Estimates for ideal, clean interfaces

Crystal & Method & Remark & Result \\
\hline
Pmmn Cu3Sn(001) on Pmc21 AlInN2(010) [wurtzite (10-10)] & ML-predicted r2SCAN+rVV10 & this method failed a lab check: work of separation & work of interfacial separation 1.9 J/m^2 \\
R-3c gallium fluoride (01-12)/Pnma barium iodide (101) junction & ML-predicted r2SCAN+rVV10 & - & work of interfacial separation 0.6 J/m^2 \\
Cmcm CaTi2O4(010)/Pmc2_1 ScAlN2(100) [wurtzite (11-20)] junction & ML-predicted r2SCAN+rVV10 & this method failed a lab check: work of separation & work of interfacial separation 2.5 J/m^2 \\
Amm2 KNbO3(100) on I-42d CdGeAs2(100) & ML-predicted r2SCAN+rVV10 & - & work of interfacial separation 0.7 J/m^2 \\
CoAl(110) on LiF(110) (rock salt structure) & ML-predicted r2SCAN+rVV10 & this method failed a lab check: a work of adhesion's change between two substrates & work of separation (WoS) 0.7 J/m^2 \\
Cmcm hafnium digermanide (010)/Pnnm ruthenium diphosphide (101) junction & ML-predicted r2SCAN+rVV10 & this method failed a lab check: work of separation & work of interfacial separation 3.1 J/m^2 \\
R-3c LaCuO3(11-20)/R-3 bismuth triiodide (01-12) junction & ML-predicted r2SCAN+rVV10 & this method failed a lab check: work of separation & work of interfacial separation 0.4 J/m^2 \\
Fm-3m yttrium antimonide (100)/Im-3m niobium(110) junction & ML-predicted r2SCAN+rVV10 & - & work of interfacial separation 2.2 J/m^2 \\
Pm-3m YMg(100)/I4/mcm tribarium silicate (110) junction & ML-predicted r2SCAN+rVV10 & this method failed a lab check: work of separation & work of interfacial separation 1.7 J/m^2 \\
Pm-3m Ca3PN(100)/P4_2/mnm tin dioxide (110) junction & ML-predicted r2SCAN+rVV10 & - & work of interfacial separation 1.7 J/m^2 \\
P2_1/m tantalum triselenide (10-1)/I4_1md niobium arsenide (101) junction & ML-predicted r2SCAN+rVV10 & - & work of interfacial separation 1.4 J/m^2 \\
Pnma lanthanum scandate (100)/Fm-3m lithium hydride (100) junction & ML-predicted r2SCAN+rVV10 & - & work of interfacial separation 0.6 J/m^2 \\